ML estimates for known or invented materials

When non-crystalline Se$_{57}$Si$_{28}$Ge$_{15}$ is calculated with ML-r2SCAN with HSE06's shift (remark: a learned potential made the glass; this method failed a lab check), the predicted Tauc gap is 1.78 eV.

We ran an ML model of a learned potential on non-crystalline Al$_{0.97}$La$_{0.03}$O$_{1.5}$ and found that its density is 3.10 g/cm³.

When the Ta vacancy in cubic K$_{2}$TaSbO$_{6}$ (Fm$\bar{3}$m, no. 225) (Δμ at the growth limit of lowest defect ΔH$_{f}$) is calculated with ML-r2SCAN with HSE06 band edges (remark: further charges may be stable), the formation energy ΔE$_{f}$ with the Fermi level at the center of the bandgap is 5.74 eV.

When a (310)-oriented cubic Ca$_{3}$AsI$_{3}$ surface (Pm$\bar{3}$m, no. 221) is calculated with ML-r2SCAN+rVV10, the surface energy is 0.54 J m⁻².

When Ti3Pd2W (Cmmm) is calculated with ML-r2SCAN, the plasma energy ħω_p is 3.80 eV.

We ran ML-HSE06 on Se on Sn's site in K2Sn2Se3 (P213) (remark: further charges may be stable) and found that its ε(0/−) − E$_{v}$ is 1.05 eV.

We ran ML-r2SCAN+rVV10 with HSE06 band edges on monolayer BiOBr on Ti3C2Cl2 (remark: this method failed a lab check) and found that its E$_{c}$ − E$_{F}$ at the interface is -0.15 eV.

We ran ML-HSE06 + spin-orbit coupling on the GaSb$_{0.1875}$As$_{0.8125}$–Ga$_{0.9375}$In$_{0.0625}$As heterointerface on GaP(001) (remark: this method failed a lab check) and found that its valence band lineup (GaAs$_{0.8125}$Sb$_{0.1875}$ measured from In$_{0.0625}$Ga$_{0.9375}$As) is 0.30 eV.